Estimates, from a fitted model

# ML-estimated electronic permittivity; ML-estimated band gap [eV]; ML-estimated linear expansion coefficient [10⁻⁶/K]
manganese(IV) sulfate | 3.46 2.07 14.8
Li9C3S3N5 | 3.02 4.47 21.7
K2CsCaBr5 | 2.62 6.25 36.0
NaLiNbO3 (P1) | 4.53 1.59 17.6
thulium tantalate | 4.31 5.08 8.8
AlVH4S6 | 4.56 1.98 18.9
MnBi0.1Sb1.9Te4 | 30.2 0.17 15.9
CoZr0.47Ti0.53O3 | 4.90 2.09 9.9
KAlS2 | 3.63 4.48 22.3
KSmMnSe3 | 5.4 1.89 17.0
CsZnPb2I2Cl5 | 3.96 3.38 27.3
CuIr1.31Ga0.69S4 | 10.7 0.95 8.6
S0.05Te0.95 (P3221) | 22.5 0.45 28.2
Hf0.47Y0.53O1.9 | 4.02 5.04 8.9
Hf0.3C0.7O2 | 2.76 5.57 10.5
Cd0.86Zn0.14O | 5.1 2.56 13.8
Dy2Se5O13 | 3.70 4.37 18.3
Tl0.98Rb0.02GaTe2 | 11.3 0.97 15.1
Zn0.94Ca0.06O | 3.70 3.27 5.1
AgH2B2N3 | 3.34 3.49 17.7
Cs4Ni7V6O24 | 3.74 2.12 13.7
SrYGaO4 | 3.65 5.01 9.6
Ru0.05Ge0.95F4 | 1.82 4.17 19.0
Pb0.76Sn0.24Se | 25.9 0.06 20.1